Surrogate-model predictions

{"compound": "Pm-3m Sr3SnO(100) on Fm-3m YB12(100)", "method": "estimated r2SCAN+rVV10", "ideal work of separation (W_sep) [J/m²]": 2.16}
{"compound": "ZnF₂(110) on InBr(010)", "method": "estimated r2SCAN+rVV10", "ideal work of separation (W_sep) [J/m²]": 0.39}
{"compound": "CuAu(110) on In(110)", "method": "estimated r2SCAN+rVV10", "ideal work of separation (W_sep) [J/m²]": 2.02}
{"compound": "CuAu(101) on TiO2(110) (brookite structure)", "method": "estimated r2SCAN+rVV10", "remark": "this method failed a lab check: a work of adhesion's change between two substrates", "separation work [J/m²]": 0.69}
{"compound": "Pd₁₃Te₃(100) on MgSb₂O₆(100)", "method": "estimated r2SCAN+rVV10", "remark": "this method failed a lab check: work of separation", "ideal work of separation (W_sep) [J/m²]": 1.42}
{"compound": "Sr₃V₂O₈(011̄2) on SnWO₄(010)", "method": "estimated r2SCAN+rVV10", "ideal work of separation (W_sep) [J/m²]": 0.54}
{"compound": "TiB(210) with a Ce(111) overlayer", "method": "estimated r2SCAN+rVV10", "remark": "this method has passed no lab check, and failed one on pairs that react", "separation work [J/m²]": 3.03}
{"compound": "P63/mmc V2AlC(0001) on P63/mmc Ti(10-10)", "method": "estimated r2SCAN+rVV10", "ideal work of separation (W_sep) [J/m²]": 4.92}
{"compound": "YB-terminated YB₂(112̄1) with a Cr(110) overlayer", "method": "estimated r2SCAN+rVV10", "remark": "this method has passed no lab check, and failed one on pairs that react", "separation work [J/m²]": 4.05}
{"compound": "Nb(110) on Pd₂Si(101̄0)", "method": "estimated r2SCAN+rVV10", "ideal work of separation (W_sep) [J/m²]": 4.03}
{"compound": "NiSb(0001) on β-Co(100)", "method": "estimated r2SCAN+rVV10", "ideal work of separation (W_sep) [J/m²]": 3.5}
{"compound": "Ac(111) on IrGe₄(0001)", "method": "estimated r2SCAN+rVV10", "ideal work of separation (W_sep) [J/m²]": 2.57}
{"compound": "cubic C(111) on SrAgP(101̄4)", "method": "estimated r2SCAN+rVV10", "ideal work of separation (W_sep) [J/m²]": 1.71}
{"compound": "Pnma SnSe(100) on P63/mmc YSF(0001)", "method": "estimated r2SCAN+rVV10", "ideal work of separation (W_sep) [J/m²]": 0.37}
{"compound": "MoO₃(100) with a TiN(001) overlayer", "method": "estimated r2SCAN+rVV10", "remark": "this method failed a lab check: a work of adhesion's change between two substrates", "separation work [J/m²]": 1.47}
{"compound": "Pd₃Sn(100) on Hf(0001)", "method": "estimated r2SCAN+rVV10", "ideal work of separation (W_sep) [J/m²]": 5.18}
{"compound": "BaPdS₂(110) on RbLaO₂(0001)", "method": "estimated r2SCAN+rVV10", "ideal work of separation (W_sep) [J/m²]": 0.41}
{"compound": "Co₂MnAl(100) on Hf(101̄0)", "method": "estimated r2SCAN+rVV10", "ideal work of separation (W_sep) [J/m²]": 4.42}
{"compound": "VSi₂(112̄1) with a Ni(111) overlayer", "method": "estimated r2SCAN+rVV10", "remark": "this method has passed no lab check, and failed one on pairs that react", "separation work [J/m²]": 4.78}
{"compound": "Mo(110) on AuSn₄(010)", "method": "estimated r2SCAN+rVV10", "ideal work of separation (W_sep) [J/m²]": 2.9}
{"compound": "NdCd(100) on Si(100)", "method": "estimated r2SCAN+rVV10", "remark": "this method failed a lab check: work of separation", "ideal work of separation (W_sep) [J/m²]": 3.77}
{"compound": "LiAlO₂(100) with an Al(001) overlayer", "method": "estimated r2SCAN+rVV10", "remark": "this method failed a lab check: a work of adhesion's change between two substrates", "separation work [J/m²]": 0.37}
{"compound": "Pm-3m TiIr3(100) on Pm-3m HoTl(111)", "method": "estimated r2SCAN+rVV10", "ideal work of separation (W_sep) [J/m²]": 3.91}
{"compound": "BeSe(110) on tetragonal GeO₂(110)", "method": "estimated r2SCAN+rVV10", "ideal work of separation (W_sep) [J/m²]": 0.44}
{"compound": "RuIn₃(001) on HfO₂(001) (Pbca)", "method": "estimated r2SCAN+rVV10", "ideal work of separation (W_sep) [J/m²]": 0.91}
{"compound": "VSi₂(112̄1) with a W(110) overlayer", "method": "estimated r2SCAN+rVV10", "remark": "this method has passed no lab check, and failed one on pairs that react", "separation work [J/m²]": 4.81}
{"compound": "P63/mmc Ti3SiC2(0001) on Fm-3m HfN(100)", "method": "estimated r2SCAN+rVV10", "ideal work of separation (W_sep) [J/m²]": 2.95}
{"compound": "Nb₄O₅(101) on Ag₂ZnSiS₄(010)", "method": "estimated r2SCAN+rVV10", "remark": "this method failed a lab check: work of separation", "ideal work of separation (W_sep) [J/m²]": 1.33}
{"compound": "ZnSb(100) on BaMoO₄(001)", "method": "estimated r2SCAN+rVV10", "ideal work of separation (W_sep) [J/m²]": 0.22}
{"compound": "Cu₂GeS₃(010) on GeS(001)", "method": "estimated r2SCAN+rVV10", "ideal work of separation (W_sep) [J/m²]": 0.5}
{"compound": "Ta₂N(112̄1̄) on Cu₂CdSiTe₄(110)", "method": "estimated r2SCAN+rVV10", "remark": "this method failed a lab check: work of separation", "ideal work of separation (W_sep) [J/m²]": 1.91}
{"compound": "NiS(022̄1) on ScPt(110)", "method": "estimated r2SCAN+rVV10", "ideal work of separation (W_sep) [J/m²]": 2.47}